Learned estimates of DFT results for real and hypothetical materials.

ML-r2SCAN+rVV10 run on amorphous Hf52Al21Sc18Cu9 oxynitride with 50% N (remark: a learned potential made the glass) finished: elastic modulus = 156 GPa
ML-r2SCAN+rVV10 run on platinum(001) on top of Al-terminated 312 MAX-type titanium aluminum carbide 312 (0001) (remark: this method failed a lab check) finished: work of separation = 5.21 J/m²
ML-r2SCAN run on La2CoO (P4/nmm), (101) surface finished: E_vac − E_F = 2.44 eV
ML-r2SCAN run on gold, Sn as a dilute alloying solute finished: solution energy E_sol (elemental solute reference) = 0.10 eV
ML-r2SCAN+rVV10 with HSE06 band edges run on rhodium(001) on top of matlockite-type lanthanum oxybromide (001) finished: electron barrier height = 1.69 eV
ML-HSE06 + spin-orbit coupling run on InxAl1−xAs (x = 0.6875)/InxAl1−xAs (x = 0.25) heterostructure grown on GaAs(001) (remark: this method failed a lab check) finished: conduction band offset of In0.25Al0.75As with respect to In0.6875Al0.3125As = 0.36 eV
ML-r2SCAN run on Mn4SnS8 (R-3m) finished: ΔE_f = -0.75 eV per atom
ML-r2SCAN run on BiInSbO6 (P42nm), (110) face finished: r2SCAN-calculated hydrogen adsorption energy ΔE_H = -2.17 eV
ML-r2SCAN run on strontium in silver at 600 K finished: free energy of grain boundary segregation = -0.90 eV
ML-PBEsol run on Hf12Mo4N15 (P4/mmm) finished: ΔE_f = -1.60 eV per atom
ML-r2SCAN+rVV10 with HSE06 band edges run on Cu3Au(110) [Pm-3m]/silicon(111) [Fd-3m] interface (remark: this method failed a lab check) finished: electron barrier height = 0.65 eV
ML-r2SCAN run on As4O4 (P21/c), (100) face finished: E_ads of H2O (r2SCAN) = -0.44 eV
ML-r2SCAN with HSE06 band edges run on Au2Ga on an InGaAs2(110) substrate (remark: this method failed a lab check) finished: electron barrier height = 0.13 eV
ML-r2SCAN run on IrW/a-HfSiO4 gate stack (remark: a learned potential made the glass; this method failed a lab check) finished: gate electrode EWF = 4.58 eV
ML-r2SCAN+rVV10 run on Mg2Ti2Co2PdS10 (P-1) finished: electron effective mass = 1.00 m0
an ML model of the study of a defect (r2SCAN, against HSE06's band edges, with one trapped carrier's self-interaction removed) run on ZnAlPSe (R3m), Ag at the Zn position (Ag(Zn)) (remark: further charges may be stable) finished: defect formation energy for a midgap Fermi level, minimized over the allowed atomic chemical potentials = 0.52 eV
ML-r2SCAN+rVV10 with HSE06 band edges run on lead fluorobromide (001) [P4/nmm]/magnesium aluminate (110) [Fd-3m] heterostructure finished: valence band offset of PbBrF with respect to MgAl2O4 = 0.48 eV
ML-r2SCAN run on Er3Si5 on a cadmium telluride (001) substrate finished: interfacial energy σ = -0.01 J/m²
ML-r2SCAN+rVV10 run on magnesium heptaboride (010) [Imma]/Ca3SnO(100) [Pm-3m] stack (remark: this method failed a lab check) finished: work of separation = 1.93 J/m²
ML-r2SCAN with HSE06 band edges run on ErAu on an indium phosphide (110) substrate (remark: this method failed a lab check; 4f levels left out) finished: electron barrier height = 0.12 eV
ML-r2SCAN+D3 run on a-Ge–Sb–Te–Se (19 at.% Ge, 18 at.% Sb, 28 at.% Te and 35 at.% Se) (remark: a learned potential made the glass) finished: estimated band gap excluding tail states = 1.28 eV
ML-r2SCAN+rVV10 run on Pm-3m BaMoO3(100) on I-42m Zr3GeO8(001) (remark: this method failed a lab check) finished: work of separation = 1.89 J/m²
ML-r2SCAN run on Ru3GaC (Cmcm), (001) face finished: r2SCAN-calculated sulfur adsorption energy ΔE_S = -2.15 eV
ML-r2SCAN run on ScCu3 (I4/mmm), (101) face finished: surface energy γ = 1.61 J/m²
ML-r2SCAN run on Sc3Ti3Nb2FeRh6 (P3m1) finished: estimated band-gap energy = 0.00 eV
ML-HSE06 run on tricalcium tungstate (R-3), H at an interstitial site (H(i)) (remark: further charges may be stable) finished: (0/-) acceptor level above the valence band = 4.37 eV
ML-r2SCAN run on cadmium selenogallate (I-4), 300 K finished: k_L (no isotope scattering) = 4.9 W m-1 K-1
ML-r2SCAN+rVV10 with HSE06 band edges run on yttrium chromite (001) [Pnma]/silicon(110) [Fd-3m] heterostructure finished: valence band offset of YCrO3 with respect to Si = -2.48 eV
ML-RPBE run on Pr2Ni2In (Immm), (112) face finished: E_ads(H) from RPBE = -0.57 eV
ML-HSE06 run on ordered Cs0.25K0.25Rb1.5O (C2/m), O vacancy (V(O)) (remark: further charges may be stable) finished: (+/0) donor level above the valence band = 2.25 eV
ML-r2SCAN+rVV10 run on a-B-Lu-La-O-N (cation ratio B:Lu:La = 91:6:3, N/(N+O) = 0.3) (remark: a learned potential made the glass) finished: formation energy = -2.11 eV per atom
ML-r2SCAN+rVV10 with HSE06 band edges run on Pm-3m CsCl(110) on Fd-3m ZnAl2O4(110) finished: valence band offset of CsCl with respect to ZnAl2O4 = 0.16 eV